Neural-network predictions for possibly hypothetical materials:

ML-r²SCAN with hybrid band edges run on a-Nb0.9Pr0.1O1.75N0.44/1L WSe2 stack (remark: a learned potential made the glass; this method failed a lab check; 4f levels left out) finished: ΔEc (Nb0.9Pr0.1O1.75N0.44 minus WSe2) = -0.4 eV